| Crystal | Space group | Method | Effective hole mass [m0] |
|---|---|---|---|
| Be₃MgSe₃Te | No. 31 | ML-r²SCAN | 0.72 |